NiTe3(SO4)6 (space group R3) by ML-r2SCAN+U => estimated band gap volume deformation potential 0.57 eV
MgCo6Pt5 (space group Cmmm) by ML-r²SCAN => opaque-surface solar absorptance α_sol 32.6 %
BaLa2NiO5 (space group Immm), at 300 kelvin by ML-r2SCAN+U => four-phonon scattering as a percentage of all scattering of heat-carrying phonons 18.7
Cu7Ag14Hg6 (space group P63mc) by ML-r²SCAN => bandwidth of hyperbolic dispersion 0.000 eV